Machine-learning estimates, not calculations

Q: What does ML-estimated r2SCAN+rVV10 give for I4/mmm SrGa4(101) on P4/mmm FePt(101)?
A: The interface separation energy is 2.91 J/m².

Task: estimate the ML-estimated r2SCAN+rVV10 result for the P2/c InTaO4(110)/P3221 SiO2(10-10) interface.
Answer: interface separation energy 2.55 J/m²

Q: What does ML-estimated r2SCAN+rVV10 give for the Fm-3m CsF(110)/P42/mnm MgF2(110) interface?
A: The interface separation energy is 0.54 J/m².

Q: What does ML-estimated r2SCAN+rVV10 give for the Fd-3m YIr2(111)/P42/mnm GeO2(101) interface (remark: this method failed a lab check: work of separation)?
A: The interface separation energy is 2.97 J/m².

Task: estimate the ML-estimated r2SCAN+rVV10 result for the Fm-3m Rh(111)/Pm-3m MgAu(110) interface.
Answer: interface separation energy 3.15 J/m²

Q: What does ML-estimated r2SCAN+rVV10 give for Pb(111) on ZnTiO3(10−14) (ilmenite structure) (remark: this method failed a lab check: a work of adhesion's change between two substrates)?
A: The work of interfacial separation per unit area is 0.53 J/m².

Task: estimate the ML-estimated r2SCAN+rVV10 result for Pnma NiGe(101) on F-43m ScNiBi(110) (remark: this method failed a lab check: work of separation).
Answer: interface separation energy 2.34 J/m²

Q: What does ML-estimated r2SCAN+rVV10 give for Pm-3n Nb3Ge(100) on R-3m Pt3Te4(0001)?
A: The interface separation energy is 2.17 J/m².

Task: estimate the ML-estimated r2SCAN+rVV10 result for the P63/mmc Al5C3N(0001)/Pnma LaScO3(001) interface.
Answer: interface separation energy 1.31 J/m²

Task: estimate the ML-estimated r2SCAN+rVV10 result for the P6/mmm VB2(10-11)/P63mc PbI2(0001) [4H polytype] interface (remark: this method failed a lab check: work of separation).
Answer: interface separation energy 0.35 J/m²

Task: estimate the ML-estimated r2SCAN+rVV10 result for the Pm-3m VRh3(110)/P-3m1 CaI2(0001) interface (remark: this method failed a lab check: work of separation).
Answer: interface separation energy 0.75 J/m²

Task: estimate the ML-estimated r2SCAN+rVV10 result for the P42/mnm FeF2(001)/P21/c HfO2(11-1) interface.
Answer: interface separation energy 1.48 J/m²

Q: What does ML-estimated r2SCAN+rVV10 give for Pm-3m CoGa(110) on Fm-3m Co2FeAl(111)?
A: The interface separation energy is 3.35 J/m².

Task: estimate the ML-estimated r2SCAN+rVV10 result for the Cu3Au(111)–TiO2-terminated SrTiO3(001) (cubic perovskite structure) interface (remark: this method failed a lab check: a work of adhesion's change between two substrates).
Answer: work of interfacial separation per unit area 1.11 J/m²

Q: What does ML-estimated r2SCAN+rVV10 give for the Pm-3m Ni3Ge(111)/F-43m NiMnSb(100) interface?
A: The interface separation energy is 3.11 J/m².

Q: What does ML-estimated r2SCAN+rVV10 give for the Pm-3m Ni3Ge(111)/Pnnm CaCl2(100) interface (remark: this method failed a lab check: work of separation)?
A: The interface separation energy is 0.49 J/m².

Task: estimate the ML-estimated r2SCAN+rVV10 result for P42/mnm IrO2(100) on I41md NbP(101).
Answer: interface separation energy 3.67 J/m²

Q: What does ML-estimated r2SCAN+rVV10 give for Pm-3m FeNi3(110) on Im-3m Na(100)?
A: The interface separation energy is 1.45 J/m².

Q: What does ML-estimated r2SCAN+rVV10 give for the Pm-3m NbRh3(100)/P-1 Mg2V2O7(001) interface (remark: this method failed a lab check: work of separation)?
A: The interface separation energy is 1.89 J/m².

Q: What does ML-estimated r2SCAN+rVV10 give for the Pnma Sb2S3(101)/Pm-3m PbTiO3(110) interface?
A: The interface separation energy is 0.62 J/m².

Task: estimate the ML-estimated r2SCAN+rVV10 result for the Pm-3m ZrIr3(100)/Fd-3m MgAl2O4(100) interface (remark: this method failed a lab check: work of separation).
Answer: interface separation energy 2.62 J/m²

Task: estimate the ML-estimated r2SCAN+rVV10 result for the Pm-3m LaMg(111)/Pm-3m SrZrO3(100) interface (remark: this method failed a lab check: work of separation).
Answer: interface separation energy 1.54 J/m²

Q: What does ML-estimated r2SCAN+rVV10 give for the Fd-3m TiW(110) [bcc (110)]/P6/mmm YbSi2(10-11) interface?
A: The interface separation energy is 3.13 J/m².

Task: estimate the ML-estimated r2SCAN+rVV10 result for the P63/mmc V2AlC(0001)/P2/c Lu2WO6(100) interface (remark: this method failed a lab check: work of separation).
Answer: interface separation energy 2.06 J/m²

Task: estimate the ML-estimated r2SCAN+rVV10 result for the P63/mmc Tl(10-10)/Pm-3m TbHg(110) interface.
Answer: interface separation energy 1.4 J/m²

Task: estimate the ML-estimated r2SCAN+rVV10 result for CuAu(101) on KTaO3(110) (cubic perovskite structure) (remark: this method failed a lab check: a work of adhesion's change between two substrates).
Answer: work of interfacial separation per unit area 0.72 J/m²

Q: What does ML-estimated r2SCAN+rVV10 give for the Pnma HfSi(001)/I4/mmm Gd2BiO2(101) interface?
A: The interface separation energy is 1.93 J/m².

Task: estimate the ML-estimated r2SCAN+rVV10 result for the P4/mmm FePd(101)/Fm-3m LiBr(100) interface (remark: this method failed a lab check: work of separation).
Answer: interface separation energy 0.5 J/m²

Task: estimate the ML-estimated r2SCAN+rVV10 result for the C2/m Ni3Sn4(20-1)/I41/amd Sn(110) interface.
Answer: interface separation energy 1.99 J/m²

Task: estimate the ML-estimated r2SCAN+rVV10 result for the I4/mmm NbPd3(101)/F-43m ScNiBi(100) interface (remark: this method failed a lab check: work of separation).
Answer: interface separation energy 3.12 J/m²

Q: What does ML-estimated r2SCAN+rVV10 give for the P63/mmc Hf(10-11)/P63/mmc MoTe2(0001) interface (remark: this method failed a lab check: work of separation)?
A: The interface separation energy is 1.56 J/m².

Task: estimate the ML-estimated r2SCAN+rVV10 result for the Fm-3m SrF2(110)/Pnma LaLuO3(100) interface.
Answer: interface separation energy 0.96 J/m²